Estimates, from a fitted model

Columns: ML-estimated band gap energy [eV]; ML-estimated isotropic shear modulus [GPa]; ML-estimated ε_0; ML-estimated Debye temperature θ_D [kelvin]; ML-estimated enthalpy of formation ΔH_f [eV/atom]
EuSr$_{2}$As$_{2}$ | 1.04, 26, 15.9, 227, -1.36
Sr2EuInTe5 | 1.28, 16, 14.0, 161, -1.42
CuCN$_{1.8}$Sb$_{0.2}$ | 2.73, 14, 7.4, 257, 0.34
La2Pt2Se7 | 0.85, 28, 18.6, 221, -1.18
Li$_{2}$PBrO$_{2}$ | 5.97, 19, 6.4, 316, -2.13
KTbSiS$_{4}$ | 3.54, 16, 10.4, 243, -1.66
S$_{0.05}$Sb$_{2}$Se$_{2.95}$ | 1.15, 14, 84, 174, -0.26
Y$_{1.92}$Sc$_{0.08}$O$_{3}$ | 5.71, 67, 12.1, 497, -3.95